The room-temperature ML-estimated unit-cell parameter c of BiAl9ZrCaO18 (No. 173) comes to 25.99 Å.